Estimated by a model fitted to DFT

Q: What does ML-estimated r2SCAN+rVV10 give for TiN (001) with a Pt (001) overlayer (remark: this method has passed no lab check, and failed one on pairs that react)?
A: The interface separation energy is 3.08 J/m2.

Task: estimate the ML-estimated r2SCAN+rVV10 result for P-3m1 La2O3 (0001) on a P6_3/mmc MnTe (10-12) substrate.
Answer: work of separation per unit area 0.86 J/m2

Task: estimate the ML-estimated r2SCAN+rVV10 result for Fm-3m LaSe (100) on a P-4m2 InGaSb2 (001) [zincblende (100)] substrate (remark: this method failed a lab check: work of separation).
Answer: work of separation per unit area 1.37 J/m2

Task: estimate the ML-estimated r2SCAN+rVV10 result for Fm-3m LaTe (100) on a P6_3/mmc Mg (10-10) substrate.
Answer: work of separation per unit area 0.84 J/m2

Q: What does ML-estimated r2SCAN+rVV10 give for P4_2/mnm IrO2 (110) on a Pm-3m BaMoO3 (100) substrate?
A: The work of separation per unit area is 2.72 J/m2.

Q: What does ML-estimated r2SCAN+rVV10 give for Pm-3m PrB6 (111) on a Pm-3m HoHg (111) substrate?
A: The work of separation per unit area is 2.05 J/m2.

Task: estimate the ML-estimated r2SCAN+rVV10 result for P-31c Ti3O (0001) on a R-3m Bi2Te3 (0001) substrate (remark: this method failed a lab check: work of separation).
Answer: work of separation per unit area 2.25 J/m2

Q: What does ML-estimated r2SCAN+rVV10 give for Pmmn Cu3Sn (100) on an I4/mmm KAgO (101) substrate (remark: this method failed a lab check: work of separation)?
A: The work of separation per unit area is 0.72 J/m2.

Q: What does ML-estimated r2SCAN+rVV10 give for P6/mmm CoSn (10-10) on an I-42d CaGeN2 (100) substrate (remark: this method failed a lab check: work of separation)?
A: The work of separation per unit area is 2.24 J/m2.

Task: estimate the ML-estimated r2SCAN+rVV10 result for P4/mmm NbIr(101) on I4/mcm Mo2B(101).
Answer: work of separation per unit area 4.7 J/m2

Q: What does ML-estimated r2SCAN+rVV10 give for Fm-3m Ir (100) on a Fm-3m K2S (110) substrate (remark: this method failed a lab check: work of separation)?
A: The work of separation per unit area is 1.35 J/m2.

Task: estimate the ML-estimated r2SCAN+rVV10 result for P4_2/mnm MnO2 (100) on a P2_1/c SrBiO3 (010) substrate.
Answer: work of separation per unit area 2 J/m2

Task: estimate the ML-estimated r2SCAN+rVV10 result for Zr-terminated CaZrO3 (010) with a TiAl (101) overlayer (remark: this method failed a lab check: a work of adhesion's change between two substrates).
Answer: interface separation energy 1.85 J/m2

Q: What does ML-estimated r2SCAN+rVV10 give for Pm-3m ScPt(110) on F-43m InP(110) (remark: this method failed a lab check: work of separation)?
A: The work of separation per unit area is 1.95 J/m2.

Q: What does ML-estimated r2SCAN+rVV10 give for Rh(001) on ZrSi(210) (FeB structure) (remark: this method has passed no lab check, and failed one on pairs that react)?
A: The interface separation energy is 5.04 J/m2.

Task: estimate the ML-estimated r2SCAN+rVV10 result for I4/mcm Hf2Si (001) on a Fm-3m PbTe (100) substrate (remark: this method failed a lab check: work of separation).
Answer: work of separation per unit area 2.39 J/m2